ML-r2SCAN+U gives GdV3O6 (space group P1) a lead of parallel spins over the best other order of -12 meV per magnetic atom. ML-r2SCAN+U gives Y$_2$Cu$_2$O$_5$ (space group No. 9) a lead of parallel spins over the best other order of -36 meV per magnetic atom.